Estimates from a network trained on simulations for materials that may not exist (not calculations).

When orthorhombic GdCoAl in Pnma is calculated with ML-DFT (r2SCAN), the cohesive energy is 4.44 eV/atom. We ran ML-DFT (r2SCAN) on trigonal Ti3Nb4NiAs6P2 in P-3m1 and found that its size of the spin polarisation at Fermi level is 1.1 %. We ran ML-DFT (r2SCAN) on trigonal Sc4Ir3Pd3Ru2 in P-3m1 and found that its mean field temperature is 130 K. When FeNi3 (111) deposited on BaAg2 (011) is calculated with ML-r2SCAN+rVV10, the shortest distance across is 2.58 Å.